Estimated by a model fitted to DFT

Compound, Symmetry, Case, Functional, Result
ZnS, F-43m, "vacancy-mediated As_S (V_S partner) in the -1 charge state, zinc-blende", ML-r2SCAN, rate-limiting migration barrier 2.68 eV
ZnO, P63mc, "Ti migration by the vacancy mechanism, wurtzite, on Zn's site, paired with a vacancy of Zn, charge -2", surrogate r2SCAN, migration enthalpy 1.41 eV
zinc-blende ZnTe, -, Mg atom at an interstitial site with charge +2, surrogate r2SCAN, migration barrier 0.72 eV
ZrSiO4, I41/amd, "Cl(O) diffusing via V(O), q = +1, zircon-type", ML-HSE06, migration energy 4.23 eV
garnet Y3Al5O12, -, Sb interstitial with charge -1, estimated r2SCAN, migration barrier 0.74 eV
LiTaO3, R3c, "+4 state of interstitial Zr, rhombohedral", ML-estimated HSE06, activation energy for migration 2.56 eV
SiC, F-43m, "mobile interstitial As with charge -1, 3C", ML-estimated HSE06, activation energy for migration 1.8 eV
tetragonal ZrO2, -, interstitial W atoms in the +6 charge state, estimated HSE06, migration barrier 3.07 eV
Ge, Fd-3m, "interstitial Re diffusion, diamond-cubic, charge +1", ML-estimated r2SCAN, rate-limiting migration barrier 0.9 eV